Surrogate-model predictions

monoclinic HfO2, Mo on the Hf site paired with Nb on the Hf site / ML-estimated HSE06 (remark: shallow levels aren't counted) / E(0/-1) − E_VBM: 4.45 eV